Surrogate-model predictions

- I4/mmm NbGa3(112) on I4/mmm Pt2Si(112): ML-r²SCAN+rVV10 separation work 3 J m-2
- film of RbGeI3 (110) on BiInO3 (010): ML-r²SCAN+rVV10 separation work 0.4 J m-2